Throughout this document, values are a machine-learned model's estimates of what the named functional would produce, not calculations or measurements. Some random noise has been added.

We consider the Pt(001)/TiO2(100) (rutile structure) junction incorporating Zr impurities at 1.1e15 cm⁻² (remark: this method failed a lab check: a work of adhesion's change between two substrates), for which the ML-predicted r2SCAN+rVV10 relaxed interfacial work of separation is about 1.9 J/m².
The predicted interfacial dopant segregation energy for the MoN/Si(001) interface with a single Ta interstitial (remark: an idealized interface), using ML-predicted r2SCAN, is about -2.4 eV.
Our ML-predicted r2SCAN estimate of the relaxed work of adhesion for CuAu(101) bonded to rock salt-type NaF(001) with H at an areal density of 6.4 nm^-2 in between (remark: not checked against measurements) is 0.2 J/m2.
Next is SnO (P4/nmm) with a single Na interstitial sitting right next to H occupying one O site, where ML-predicted HSE06 puts the defect binding energy (pair and separate parts all uncharged, positive means bound) at about 0.6 eV.
According to ML-predicted r2SCAN+rVV10, the separation energy per unit area (after relaxation, impurity kept on the side that minimizes the energy) for the interface between Mo(110) and X1 oxyorthosilicate-type La2SiO5(100) containing a sheet density of 1.2e15 Cl atoms per cm² (remark: this method failed a lab check: a work of adhesion's change between two substrates) equals about 0.7 J/m².
The ML-predicted r2SCAN+rVV10 result for the work of separation after relaxation of the Cu(111)/YTaO4(010) (M′-fergusonite structure) boundary decorated with O at an areal density of 9.3 nm^-2 (remark: this method failed a lab check: a work of adhesion's change between two substrates) is about 0.7 J/m2.
Going by ML-predicted r2SCAN, the relaxed interfacial work of separation for the Nb(110)-on-CaF2(111) (fluorite structure) interface carrying O at a dose of 3.1e14 cm^-2 (remark: not checked against measurements) should be 0.6 J/m2.
